Machine-learning estimates, not calculations

According to ML-estimated r²SCAN, $\mathrm{Hf_{i}}$ migration in cubic scandium sesquioxide (Sc$_2$O$_3$) (Ia$\bar{3}$, no. 206) (bixbyite, net charge +4) has a migration barrier of 2.26 eV.